A fitted model's guesses for materials that may not exist (not calculations).

We ran ML-r2SCAN on LiMoOsAl [F-43m, no. 216] and found that its estimated E_gap is 0.0 eV.
When Pt(001) on Sr-ended SrVO3(001) (cubic perovskite structure) is calculated with ML-r2SCAN+rVV10 (remark: this method failed a lab check), the ideal work of separation is 1.6 J/m².
When Co7Cu6 [I4/mmm, no. 139] is calculated with ML-PBEsol, the bulk modulus K is 202 GPa.
When Sc3AlVTe7 [P6_3, no. 173] is calculated with ML-HSE06, the clamped-ion dielectric permittivity ε(∞) is 9.
We ran ML-r2SCAN on the (102) surface of HfO(CO3) [P-1, no. 2] and found that its valence band maximum below the vacuum level is 7.4 eV.
When a neutral S-site vacancy (V_S) in LiNi3S4 [P4_2/m, no. 84] (S-rich) is calculated with ML-r2SCAN, the ΔE_f is 2.3 eV.
When HfNb3C3 [I4_132, no. 214] is calculated with ML-r2SCAN, the estimated E_gap is 0.0 eV.
When Al on Si's site in SiS2 [Ibam] is calculated with an ML model of the study of a defect (r2SCAN+rVV10, against HSE06's band edges) (remark: further charges may be stable), the ΔH_f of the defect at E_F = E_VBM + E_g/2 in its most favorable growth limit is 0.2 eV.
We ran ML-r2SCAN on K2Zn(SO4)2 [C2/c] and found that its effective mass of electrons is 0.6 m₀.
When a neutral Nb-site vacancy (V_Nb) in Nb3WIr4 [Pmmm, no. 47] (Nb-rich) is calculated with ML-r2SCAN, the ΔE_f is 2.9 eV.
We ran ML-r2SCAN+rVV10 with HSE06 band edges on a TaB (010) [Cmcm]/AlInP2 (001) [P-4m2] [zincblende (100)] Schottky contact (remark: this method failed a lab check) and found that its φ_Bn is 1.0 eV.
We ran ML-r2SCAN+U on the Mn(SO4)F(210) surface [C2, no. 5] (from the bulk band edges) and found that its valence band maximum below the vacuum level is 8.3 eV.
We ran ML-r2SCAN+rVV10 with HSE06 band edges on the Li2CN2 (101) [I4/mmm]/Lu2SiO5 (10-1) [C2/c] heterointerface and found that its valence band offset E_v(film) − E_v(substrate) is 1.8 eV.
We ran ML-r2SCAN+rVV10 on amorphous Ba19.7Al19.2Ca8O46.2N6.9 (remark: a learned potential made the glass) and found that its density ρ is 4.3 g/cm^3.
When the a-SiO2/a-HfO2 heterostructure with a ternary oxide interlayer of 50 cation% Be and 50 cation% Sn is calculated with ML-r2SCAN (remark: a learned potential made the glass; this method failed a lab check; the HfO2 is largely crystalline), the threshold voltage shift is 0.02 V.
When Ho2O2(CN2) [P-3m1, no. 164] is calculated with ML-r2SCAN, the bulk modulus K is 138 GPa.
We ran ML-HSE06 on a Pt-on-Mn substitution (Pt_Mn) in MnHf2TaN5 [Cmc2_1, no. 36] (remark: further charges may be stable) and found that its (0/+) thermodynamic transition level above the valence band edge is 0.5 eV.
When GdZn3N3 [P6_3/mmc, no. 194] (temperature: 300) is calculated with ML-r2SCAN, the isotope-pure κ_ph at T = 300 K, averaged over directions (BTE, r2SCAN) is 6 W/mK.
We ran ML-r2SCAN+U on CoW(PuO4)2 [P2_1/m, no. 11] and found that its effective mass of electrons is 9 m₀.
When AgWSbO6 [P-31c, no. 163] is calculated with ML-r2SCAN, the clamped-ion dielectric permittivity ε(∞) is 5.0.
We ran ML-HSE06 on Cu3Sc2AlO6 [C2/m, no. 12] and found that its E_form is -2.4 eV/atom.
When InSb/In0.4375Ga0.5625As0.0625Sb0.9375 on In0.25Al0.75Sb(001) is calculated with ML-HSE06 + spin-orbit coupling (remark: this method failed a lab check), the valence band offset E_v(first layer) − E_v(second layer) is 0.2 eV.
We ran ML-HSE06 on H at an interstitial site (H_i) in NdMoO4Br [P-1, no. 2] (remark: further charges may be stable; 4f levels left out) and found that its (0/+) thermodynamic transition level above the valence band edge is 1.9 eV.
We ran ML-r2SCAN on amorphous Si-Ta-Y-O (cation ratio Si:Ta:Y = 73:22:5) (remark: a learned potential made the glass) and found that its estimated electronic band gap taking tail states into account is 4.1 eV.